ML-r²SCAN+rVV10 with HSE06 band edges gives gallium oxide (0001) [R-3c] grown on actinium chloride (10-10) [P6_3/m] a valence band offset ΔEv (positive if lower in AcCl3) of 0.0 eV.
ML-DFT-HSE06 predicts that orthorhombic CaAl2O4 in Pbcn, No. 60 has an εs of 11.